Estimates from a network trained on simulations for possibly hypothetical materials

amorphous Al60Ge30Zr10 oxide by ML-r²SCAN with HSE06's shift (remark: a learned potential made the glass; this method failed a lab check) -> estimated E_g (Tauc) 5.0 eV
triclinic Al2O2(O2) [P-1], oxygen interstitial (O_{i}) by ML-r²SCAN with HSE06 band edges (remark: further charges may be stable) -> ε(0/−) − E_v 2.5 eV
GaN(10-10) [P63mc]/BiVO4(010) [C2/c] heterostructure by ML-r²SCAN+rVV10 with HSE06 band edges -> band offset VBM(GaN) − VBM(BiVO4) 0.9 eV
monoclinic Ca2ScSbO6 [P21/c], scandium-on-calcium antisite (Sc_{Ca}), under the most favorable growth conditions for the defect by ML-r²SCAN with HSE06 band edges (remark: further charges may be stable) -> E_form (E_F at midgap) 0.4 eV
Zn3Au2H4 [P4mm] by ML-r2SCAN -> estimated electronic band gap 0.0 eV
tetragonal In3Ga3As2P4 [I-42d], phosphorus vacancy (V_{P}), under the most favorable growth conditions for the defect by ML-r²SCAN+rVV10 with HSE06 band edges (remark: further charges may be stable) -> E_form (E_F at midgap) 2.1 eV
triclinic Rb4ZnGe2O7 [P-1], (1-21) surface plane, from the bulk band edges by ML-HSE06 -> ionisation energy 5.5 eV
Sb(0001) contact to MoSi2N4 monolayer by ML-r²SCAN+rVV10 -> unrelaxed work of adhesion 0.2 J m⁻²
TlIn7As8Se32 [P2] by ML-HSE06+D3 -> estimated electronic band gap 1.6 eV
hexagonal Ag6ZnAl [P-6m2] by ML-r2SCAN -> bulk modulus 106 GPa
Si0.96875Sn0.03125/Si0.875Ge0.125 on Ge(110) by ML-HSE06 + spin-orbit coupling (remark: this method failed a lab check) -> band offset CBM(Si0.875Ge0.125) − CBM(Si0.96875Sn0.03125) 0.0 eV
La2Pd4CuGe [R-3m] by ML-r2SCAN -> plasma frequency 3.5 eV
trigonal CsK3Ca4At9I3 [P312] by ML-HSE06 -> estimated electronic band gap 3.9 eV
orthorhombic BaZr2O5 [Cmmm], (010) surface plane, from the bulk band edges by ML-r2SCAN -> ionisation energy 5.4 eV
rhombohedral Li3Ti4SbO12 [R3] by ML-r2SCAN -> estimated electronic band gap 3.4 eV
MoRe2B6 [R-3m], neutral Re vacancy, Re-rich by ML-r2SCAN -> formation energy 3.6 eV
Ni2Pb3O8 [C2/m], (10-1) surface by ML-r2SCAN -> surface energy σ 0.8 J m⁻²
Fm-3m PbS(100) on Pc Ag2ZnSiS4(010) by ML-r²SCAN+rVV10 with HSE06 band edges -> band offset VBM(PbS) − VBM(Ag2ZnSiS4) 1.3 eV
tetragonal Ba9In4 [I4/m] by ML-r2SCAN -> rigidity modulus 7 GPa
hexagonal Zr5Sr4 [P63/mcm], (11-21) surface plane by ML-r2SCAN -> surface energy σ 0.7 J m⁻²
trigonal MgAgB [P-3m1], boron–magnesium anti-site defect pair, charge: 0 by ML-r2SCAN -> antisite pair formation energy (nearby sites) 3.4 eV
Au(111) on Y2Si2O7(110) by ML-r²SCAN+rVV10 (remark: this method failed a lab check) -> interfacial cleavage energy 0.7 J m⁻²
rhombohedral SMoO3 [R-3] by ML-HSE06 -> high-frequency dielectric constant 4.3
hexagonal KPt3SbO9 [P-6c2] by ML-r2SCAN -> high-frequency dielectric constant 4.7